Estimates from a network trained on simulations for known or invented materials (not simulated directly):

ML-HSE predicts that BiNbO4 in Cmc21 has a predicted energy gap of 3.81 eV.